ML estimates for real and hypothetical materials (not first-principles results)

We ran ML-r2SCAN on a dilute Si impurity in yttrium [P6/mmm] and found that its heat of solution with respect to the pure elemental solute is -1.12 eV. We ran ML-r2SCAN+rVV10 on K4Hg2PoSe [I41/amd] and found that its electron effective mass is 0.48 m₀. When a (110) slab of Ra2MoO5 [C2/m] is calculated with ML-r2SCAN, the valence band maximum below the vacuum level is 4.48 eV. When Mg2Pd3P2 [C2/m] is calculated with ML-PBEsol, the electrical resistivity at 300 K is 32.7 uOhm cm. When a (001) slab of indium oxide [I4_1/amd] is calculated with ML-r2SCAN, the valence band maximum below the vacuum level is 6.36 eV. When RhBe4Ga [F-43m] is calculated with ML-r2SCAN, the electrical resistivity at 300 K is 21.8 uOhm cm. When Sc2Mn3O6 [P-1] is calculated with ML-r2SCAN, the E_f is -2.76 eV per atom. When CaY5Te2S3 [Cmm2] is calculated with ML-r2SCAN+rVV10, the E_f is -1.89 eV per atom. We ran ML-r2SCAN+rVV10 with HSE06 band edges on GdTaO4(001) with a MgAl2O4(111) overlayer, fit 3 (remark: 4f levels left out) and found that its band offset VBM(MgAl2O4) − VBM(GdTaO4) is 0.87 eV. We ran ML-r2SCAN+U on Mg6V2Mo14O53 [P1] and found that its electron effective mass is 24.1 m₀. When an ErAs contact on Ga2AsSb(110) is calculated with ML-r2SCAN, the interfacial energy γ is 0.80 J/m2. When the PbHfO3/Ba0.5Pb0.5SnO3 heterojunction (substrate: Sr0.5Pb0.5HfO3(001)) is calculated with an ML model of a dielectric-dependent hybrid + spin-orbit coupling (remark: this method failed a lab check), the band offset CBM(Ba0.5Pb0.5SnO3) − CBM(PbHfO3) is -1.29 eV. When ScNi2(100) on top of TiPtGe(110) is calculated with ML-r2SCAN+rVV10 with HSE06 band edges (remark: this method failed a lab check), the electron injection barrier is 0.99 eV. We ran ML-r2SCAN+rVV10 with HSE06 band edges on monolayer Bi2Te3 supported on Td-MoTe2 (remark: this method failed a lab check) and found that its electron injection barrier is -0.20 eV. We ran ML-r2SCAN with HSE06's shift on amorphous PbO-ZnO-Sc2O3 (molar ratio 73:21.2:5.8) (remark: a learned potential made the glass; this method failed a lab check) and found that its predicted Tauc gap is 2.65 eV. We ran ML-r2SCAN on amorphous Co80P14B6 (remark: a learned potential made the glass; the modulus is about 15% above a fully relaxed glass's) and found that its Young modulus is 161 GPa. When Hf8Sn3B4Sb [P6_3/mmc] is calculated with ML-r2SCAN, the ħω_p is 3.66 eV. When Sr2MgTeO6 [C2/m] is calculated with ML-r2SCAN, the optical permittivity ε_opt is 3.48. When amorphous GeO2-ZnO (molar ratio 90:10) is calculated with ML-r2SCAN+rVV10 (remark: a learned potential made the glass), the energy of formation from the elements is -1.69 eV per atom. We ran ML-r2SCAN with HSE06 band edges on a nitrogen self-interstitial in LaCe2GeN5 [I4/mcm] (remark: further charges may be stable) and found that its (+/0) donor level above the valence band is 1.00 eV. We ran ML-HSE06 on a tin substitutional on aluminum in AlTaO3 [Cm] (remark: further charges may be stable) and found that its (+/0) donor level above the valence band is 1.39 eV. We ran ML-r2SCAN+rVV10 on a (40-1) slab of Bi7Te [C2/m] and found that its work function is 4.12 eV. When LiInSe2 [I-42d] is calculated with ML-r2SCAN, the optical permittivity ε_opt is 5.32. We ran ML-r2SCAN+rVV10 on amorphous Ta58As28S14 (remark: a learned potential made the glass) and found that its Young modulus is 131 GPa. We ran ML-r2SCAN, quasi-harmonic to first order on MnCo2Ni [R-3m] and found that its r2SCAN-calculated average linear thermal expansivity at room temperature is 11.9 ppm/°C. When ZrSc4TiSn2B2 [I4mm] is calculated with ML-r2SCAN, the ħω_p is 1.84 eV. When CaBe3ZnO5 [P3m1] is calculated with ML-HSE06, the predicted band gap is 4.81 eV. We ran ML-r2SCAN+rVV10 on the GeSe3 homobilayer (remark: this method failed a lab check) and found that its work of adhesion (Wad) is 0.275 J/m2. We ran ML-r2SCAN on a (100) slab of rubidium bromide [Fm-3m] and found that its valence band maximum below the vacuum level is 6.18 eV. We ran ML-HSE06 on La5Mg2Ga2Pt3Se14 [Cmmm] and found that its predicted band gap is 0.00 eV. We ran ML-HSE06 on Rb3NbTe4 [P6_1] and found that its predicted band gap is 1.88 eV. When Th2TiO6 [P2_1/c] is calculated with ML-r2SCAN, the predicted band gap is 3.82 eV.